Estimates from a network trained on simulations for materials that may not exist (not first-principles results)

amorphous Te0.64Ga0.18S0.13Sb0.05 was studied in ML-r2SCAN with HSE06's shift (remark: a learned potential made the glass; this method failed a lab check), where its predicted optical band gap E_g from the Tauc plot equals 0.66 eV. Mg3Fe4Ag6ZnGa6 (space group P-6m2) was studied in ML-r2SCAN meta-GGA, where its G-modulus equals 33.3 GPa. a (010)-oriented monoclinic Sn3BeCaSrN6 surface (space group Pc, #7) was studied in ML-r2SCAN meta-GGA, where its ionization potential equals 4.20 eV. a (100)-oriented orthorhombic Zn2GeS4 surface (space group Pnma, #62) was studied in ML-r2SCAN meta-GGA, where its γ_surf equals 0.36 J/m². Chlorine on the oxygen site in hexagonal Dy2NaRbO4 (space group P6_3/mmc, #194) (in the growth that favours it most) was studied in ML-r2SCAN+rVV10 with HSE06 band edges (remark: further charges may be stable), where its defect formation energy at mid-gap equals 1.51 eV. Within ML-r2SCAN meta-GGA, hexagonal In3RhSc3Ge2 (space group P-62m, #189) is found to have a ħω_p of 2.67 eV. Within ML-r2SCAN meta-GGA, a Mg/ZnTe(001) Schottky junction is found to have an areal energy density of the interface of -0.42 J/m². Within ML-r2SCAN meta-GGA, a neutral missing tin atom in tetragonal SnCu2La2 (space group P4/mbm, #127) (Sn-rich) is found to have a defect formation energy of 2.32 eV.